# Surrogate-model predictions for materials that may not exist (not calculations)

Crystal  Theory  Shortest nearest-neighbour distance across the interface [Å]
cubic AlAs(110) covered by tetragonal CuGaS2(101)  ML-r2SCAN+rVV10  2.28